Machine-learning estimates, not calculations

I-42d AgGaTe2(101) on I41/amd LuVO4(100) by surrogate r²SCAN+rVV10 -> work of separation 0.3 J/m²
TiAl (101) in contact with TaSi2 (11−21) by surrogate r²SCAN+rVV10 (remark: this method has passed no lab check, and failed one on pairs that react) -> work of separation 3.58 J/m²
Pm-3m SrMg (110)/Pmn21 Cu2ZnSiS4 (010) stack by surrogate r²SCAN+rVV10 (remark: this method failed a lab check: work of separation) -> work of separation 0.96 J/m²
Hf(0001) on MgB-ended MgB2(10−14) (aluminium diboride structure) by surrogate r²SCAN+rVV10 (remark: this method has passed no lab check, and failed one on pairs that react) -> work of separation 3.66 J/m²
Pm-3m Fe4N (110)/R-3m Bi3Se4 (0001) stack by surrogate r²SCAN+rVV10 -> work of separation 2.1 J/m²
Ni(001) on Mo-ended Mo3Si(110) (A15 structure) by surrogate r²SCAN+rVV10 (remark: this method has passed no lab check, and failed one on pairs that react) -> work of separation 4.85 J/m²
Pnma TiB (001)/Fm-3m Pb (100) stack by surrogate r²SCAN+rVV10 -> work of separation 2.1 J/m²
P63/mmc Hf (10-11)/Pnnm FeAs2 (010) stack by surrogate r²SCAN+rVV10 (remark: this method failed a lab check: work of separation) -> work of separation 3.35 J/m²
I-43d Y2C3(110) on Fm-3m Co2FeAl(110) by surrogate r²SCAN+rVV10 -> work of separation 2.77 J/m²
C2/c Ta2O5(100) on R-3m Ba3P2O8(0001) by surrogate r²SCAN+rVV10 -> work of separation 0.62 J/m²
R-3m RbNdS2 (0001)/R-3m SnSb2Te4 (0001) stack by surrogate r²SCAN+rVV10 -> work of separation 0.31 J/m²
Pm-3m TiRe (100)/F-43m CdTe (100) stack by surrogate r²SCAN+rVV10 (remark: this method failed a lab check: work of separation) -> work of separation 2.31 J/m²
TiN (001) in contact with NbN (110) by surrogate r²SCAN+rVV10 (remark: this method has passed no lab check, and failed one on pairs that react) -> work of separation 2.59 J/m²
P-3m1 Co2AlSi2 (11-20)/P63/mmc Mo2GaC (10-12) stack by surrogate r²SCAN+rVV10 -> work of separation 2.78 J/m²
Im-3m K(110) on Fm-3m DyH2(111) by surrogate r²SCAN+rVV10 -> work of separation 0.49 J/m²
P3121 AlPO4 (10-10)/R-3c GaF3 (01-12) stack by surrogate r²SCAN+rVV10 -> work of separation 1.4 J/m²